Surrogate-model predictions

| Crystal | Theory | Remark | Work of separation [J/m²] |
|---|---|---|---|
| RuAl (110) [Pm-3m] deposited on MoO2 (001) [P4_2/mnm] | ML-predicted r²SCAN+rVV10 | - | 2.45 |
| WTe2 (001) [Pmn2_1] deposited on BaCeO3 (001) [Pnma] | ML-predicted r²SCAN+rVV10 | this method failed a lab check: work of separation | 0.46 |